Machine-learned estimates follow: all values approximate what the named method would give, and none is a calculation or measurement. Some random noise has been added.

For the relaxed work of separation (cost per unit area of detaching the film, with the impurity on the more favourable face) of the Ni(111)/Al2O3(11-20) (corundum structure) interface with 7.0 atoms of H per square nanometre (remark: this method failed a lab check: a work of adhesion's change between two substrates), ML-predicted r2SCAN+rVV10 yields 1.1 J/m2.
Going by ML-predicted r2SCAN, the relaxed film-substrate work of separation for the W(110)/anti-rutile-type Ti2N(111) stack with Ti at a dose of 5.2e14 cm^-2 between the layers (remark: not checked against measurements) should be 2.26 J/m2.
In the ML-predicted r2SCAN description of the interface between W(110) and NaF(001) (rock salt structure) containing 7.2 atoms of F per square nanometre (remark: not checked against measurements), the relaxed interfacial work of separation is about 0.2 J/m².
If you need the impurity-modified work of separation for an interface holding 2.6e14 Si atoms per square centimetre between Sn(100) and Al-ended 211 MAX-type V2AlC(0001) (remark: not checked against measurements), ML-predicted r2SCAN gives 1.1 J/m2.
Modelling the Os(0001)-on-β-gallia-type Ga2O3(100) interface carrying 3/4 ML of C (remark: this method failed a lab check: a work of adhesion's change between two substrates) with ML-predicted r2SCAN+rVV10, one finds that the work of separation after relaxation is 1.0 J/m2.
In the ML-predicted r2SCAN description of rock salt-type SrO(110) covered first with B at a coverage of 1/3 ML and then with Sn(100) (remark: not checked against measurements), the relaxed interfacial work of separation is 0.8 J/m2.
For the V(110)/orthorhombic perovskite-type LaInO3(100) stack with 4.3e14 N atoms per square centimetre between the layers (remark: this method failed a lab check: a work of adhesion's change between two substrates), the relaxed adhesion energy (work per area to split the interface, minimized over which surface keeps the impurity) expected from ML-predicted r2SCAN+rVV10 is about 3.30 J/m2.
Question: For an overlayer of CuAu(101) on Si-ended La2SiO5(010) (X1 oxyorthosilicate structure) with F at an areal density of 12.9 nm^-2 at the buried interface (remark: not checked against measurements), what is the relaxed work of separation in ML-predicted r2SCAN? Answer: about 1.0 J/m2.
ML-predicted r2SCAN predicts the relaxed film-substrate work of separation for an interface holding a sheet density of 4.7e14 N atoms per cm² between Ag(111) and ζ-Fe2N-type W2C(101) (remark: not checked against measurements) to be 1.37 J/m2.
For the interfacial work of separation (both surfaces relaxed, impurity retained by the one that binds it more strongly) of Cr(110)/Ta2O5(111) (B-type pentoxide structure) with Cl impurities at 5.0e14 cm⁻² between film and substrate (remark: not checked against measurements), ML-predicted r2SCAN yields about 0.1 J/m2.
For a system consisting of Pb(111) deposited over O at 3/4 monolayer coverage on rock salt-type MgO(110) (remark: this method failed a lab check: a work of adhesion's change between two substrates), the ML-predicted r2SCAN+rVV10 relaxed adhesion energy (work per area to split the interface, minimized over which surface keeps the impurity) is 1.3 J/m².
Using ML-predicted r2SCAN+rVV10, we find that the impurity-modified work of separation for CuAl2-type Ta2B(101) covered first with 6.1e14 B atoms per square centimetre and then with Au(001) (remark: this method has passed no lab check, and failed one on pairs that react) is 3.16 J/m².
This section concerns Cd(0001) bonded to B-ended CuAl2-type Mo2B(001) with 9.8 atoms of H per square nanometre in between (remark: not checked against measurements), whose relaxed separation work (lower of the values for leaving the impurity on the film or on the substrate) in ML-predicted r2SCAN is 0.59 J/m².
ML-predicted r2SCAN predicts the relaxed work of separation for an overlayer of Cu(001) on W5Si3(101) (W5Si3 structure) with 3.9e14 B atoms per square centimetre at the buried interface (remark: not checked against measurements) to be about 3.2 J/m².
Next is RuAl(110) deposited over N at an areal density of 8.4 nm^-2 on Y-ended YB2(11-21) (aluminium diboride structure) (remark: this method has passed no lab check, and failed one on pairs that react), where ML-predicted r2SCAN+rVV10 puts the impurity-modified work of separation at 1.76 J/m2.
Evaluating the separation energy per unit area (after relaxation, impurity kept on the side that minimizes the energy) for the Al(111)/Ti-ended aluminium diboride-type TiB2(0001) interface after the addition of Cr at a coverage of 1/3 ML (remark: this method has passed no lab check, and failed one on pairs that react) with ML-predicted r2SCAN+rVV10 gives about 4.39 J/m².
